Values estimated by a neural network for materials that may not exist (not first-principles results)

compound	space group	functional	estimated band gap [eV]
hexagonal Al<sub>9</sub>Co<sub>3</sub>Si	P6<sub>3</sub>/mmc	ML-r2SCAN	0.00
monoclinic Pt<sub>8</sub>RuV<sub>2</sub>	C2/m	ML-r2SCAN	0.00
hexagonal Al<sub>13</sub>Au<sub>9</sub>Zr<sub>4</sub>	P-6m2	ML-r2SCAN	0.00
tetragonal Np<sub>2</sub>Hf<sub>4</sub>LiNa<sub>5</sub>N<sub>12</sub>	P4	ML-r2SCAN	0.61